Surrogate-model predictions for possibly hypothetical materials (not calculations)

[ML-r2SCAN] Pd4CaGe5Sn [R-3m]: unscreened Drude plasma energy = 4.69 eV
[ML-r2SCAN] hexagonal UCo6Ge6 (uranium cobalt germanide) [No. 191]: modulus of the electron spin polarization P(E_F) = 1.0 %
[ML-r2SCAN] Ba2Pd4Sn3Bi [P3m1]: energy width ΔE of the hyperbolic window = 0.000 eV
[ML-r²SCAN+rVV10] rhombohedral cesium dichlorobromide [No. 166]: energy spacing of the two uppermost valence bands = 0.008 eV
[ML-r²SCAN+rVV10] rocksalt cerium monotelluride: imaginary part of the interband dielectric function at 0.5 eV = 24.6
[ML-r2SCAN] rhombohedral SrAg2Au2Sn2 intermetallic [No. 166]: imaginary part of the interband dielectric function at 1.5 eV = 19.1
[ML-r2SCAN] orthorhombic Ca3Ga2Si2 (calcium gallium silicide) [No. 71]: imaginary part of the interband dielectric function at 1.5 eV = 9.6
[ML-r2SCAN] monoclinic Sr2Ca2V3 intermetallic [No. 12]: imaginary part of the interband dielectric function at 0.75 eV = 31.5